Compound & Functional & Remark & Hole barrier from the first layer into the second [eV] \\
\hline
Al0.9375Ga0.0625Sb/Al0.625Ga0.375Sb heterojunction grown on InP0.5Sb0.5(110) & ML-HSE06 with spin–orbit coupling & this method failed a lab check & -0.2 \\
GaSb/In0.6875Al0.3125As on In0.75Al0.25As(001) & ML-HSE06 with spin–orbit coupling & this method failed a lab check & 0.9 \\
In0.1875Al0.6875Ga0.125N/Al0.25Ga0.75N heterojunction grown on Al0.8125Ga0.1875N(0001) & ML-HSE06 with spin–orbit coupling & this method failed a lab check & -0.1 \\
InAs/In0.8125Al0.1875As0.875Sb0.125 heterojunction grown on InAs(001) & ML-HSE06 with spin–orbit coupling & this method failed a lab check & -0.1 \\
AlSb/Zn0.3125Mg0.6875Se0.4375Te0.5625 heterojunction grown on GaSb(001) & ML-HSE06 with spin–orbit coupling & this method failed a lab check & 1.2 \\
InAs/Zn0.4375Mg0.5625S0.9375Te0.0625 heterojunction grown on InP(001) & ML-HSE06 with spin–orbit coupling & this method failed a lab check & 1.3 \\
In0.6875Al0.3125P0.875Sb0.125/Al0.75Ga0.25As0.6875Sb0.3125 heterojunction grown on InP(001) & ML-HSE06 with spin–orbit coupling & this method failed a lab check & -0.3 \\
Al0.3125Ga0.6875As/AlAs0.8125P0.1875 heterojunction grown on AlAs0.8125P0.1875(001) & ML-HSE06 with spin–orbit coupling & this method failed a lab check & 0.5 \\
In0.4375Ga0.5625P0.4375Sb0.5625/In0.4375Al0.0625Ga0.5As0.875Sb0.125 heterojunction grown on GaAs0.5625Sb0.4375(110) & ML-HSE06 with spin–orbit coupling & this method failed a lab check & 0.3 \\
InAs/In0.625Al0.375As0.8125Sb0.1875 on ZnTe(110) & ML-HSE06 with spin–orbit coupling & this method failed a lab check & 0.0 \\
GaAs0.5625Sb0.4375/ZnSe on GaAs(001) & ML-HSE06 with spin–orbit coupling & this method failed a lab check & 1.5 \\
Si0.4375Ge0.5625/Si0.46875Ge0.53125 on Si(110) & ML-HSE06 with spin–orbit coupling & this method failed a lab check & 0.0 \\